This document contains no calculations or measurements, only machine-learned estimates of what each named method would give. Some random noise has been added.

The ML-predicted r2SCAN relaxed film-substrate work of separation for the W(110)-on-rock salt-type ZrC(001) interface carrying an amount of C equivalent to 1 ML (remark: not checked against measurements) is 3.0 J/m².
Method: ML-predicted HSE06; property: pair stabilization energy (energy saved by combining two neutral defects into a neutral complex); structure: Al at a site normally held by Ga immediately neighbouring the Al interstitial in GaP (F-43m); value: 0.33 eV.
Going by ML-predicted r2SCAN+rVV10, the interfacial work of separation (both surfaces relaxed, impurity retained by the one that binds it more strongly) for C-ended WC(0001) (tungsten carbide structure) coated with Cr(110), with 13.7 atoms of Cl per square nanometre at the boundary (remark: this method has passed no lab check, and failed one on pairs that react) should be about 1.5 J/m2.
Here the association energy (energy released on pairing, with all species neutral) for the nearest-neighbour configuration of the Cd_Ti substitutional defect and one B atom in place of a host Sr atom in tetragonal SrTiO3 is given by ML-predicted HSE06 as 3.2 eV.
If you need the attachment energy (one extra neutral interstitial joining a neutral cluster, positive if bound) for the defect in Ge made by adding the H interstitial to the ZnV cluster, ML-predicted HSE06 gives 2.0 eV.
We consider the interface between Sn(100) and CeO2(111) (fluorite structure) containing Cl at an areal density of 10.5 nm^-2 (remark: not checked against measurements), for which the ML-predicted r2SCAN interfacial work of separation is about 0.4 J/m2.
The binding energy (cost of moving the two defects far apart, all species neutral) obtained with ML-predicted HSE06 for SnO2 with Ni occupying one Sn site sitting right next to a vacancy on the O sublattice is 2.4 eV.
Density functional theory with ML-predicted HSE06 puts the pair stabilization energy (energy saved by combining two neutral defects into a neutral complex) for a defect pair in ZnO with substitutional Ba on the Zn site next to B occupying one Zn site at 1.0 eV.
